SrScIn2 (P-1) was studied in ML-r2SCAN meta-GGA, where its reflectance (633 nm) equals 53.7 %.
Pt3Zn (P2/m, #10) was studied in ML-r2SCAN meta-GGA, where its reflectance (633 nm) equals 68.2 %.
Within ML-r2SCAN+rVV10, Y6AlAs3Se2 (C2/m, #12) is found to have a reflectance (633 nm) of 31.3 %.
LaTaPd (C2/m, #12) was studied in ML-r2SCAN meta-GGA, where its reflectance (633 nm) equals 57.1 %.
Within ML-r2SCAN meta-GGA, AlPd4 (I4/mmm, #139) is found to have a reflectance (633 nm) of 63.3 %.
La6In5Al (P-31m, #162) was studied in ML-r2SCAN meta-GGA, where its reflectance (633 nm) equals 60.5 %.
Within ML-r2SCAN+rVV10, La6Mg23Nb4Te5Se2 (P-6m2, #187) is found to have a reflectance (633 nm) of 54.0 %.
Within ML-r2SCAN meta-GGA, SrPd5Si2 (Immm, #71) is found to have a reflectance (633 nm) of 58.0 %.
Within ML-r2SCAN meta-GGA, La15Sc5Zn8Sb4 (I4/mcm, #140) is found to have a reflectance (633 nm) of 55.0 %.
Within ML-r2SCAN meta-GGA, AgAu4Sn (Cmcm, #63) is found to have a reflectance (633 nm) of 76.5 %.
Within ML-r2SCAN+rVV10, LaCa2Bi (P4/mmm, #123) is found to have a reflectance (633 nm) of 41.0 %.
Within ML-r2SCAN meta-GGA, Y12Ru3In2 (I4/mmm, #139) is found to have a reflectance (633 nm) of 52.3 %.